Estimates for ideal, clean interfaces

| Formula | Method | Work of separation [J/m²] |
|---|---|---|
| Pm-3m NdCd(110)/I4/mmm In(110) | estimated r²SCAN+rVV10 | 1.55 |